# Output of a DFT surrogate for known or invented materials (not first-principles results)

| Crystal | Space group | Functional | Remark | Result |
|---|---|---|---|---|
| gold(001) on top of lanthanum oxyorthosilicate (−101) | - | ML-r²SCAN+rVV10 | this method failed a lab check | work of separation W_sep 0.80 J m-2 |
| CaLaCS4 | Fddd, #70 | ML-r²SCAN | - | electron band mass 1.46 m₀ |